Machine-learning estimates, not calculations

With ML-estimated r2SCAN+rVV10, we obtain for P6/mmm AlB2 (10-12) grown on Cmcm ScGe (111) an ideal work of separation of 2.02 J/m2.